Estimated by a model fitted to DFT

ZnSnP2(110) [I-42d]/PbTe(110) [Fm-3m] interface by ML-r2SCAN+rVV10 => work of interfacial separation 0.59 J m⁻²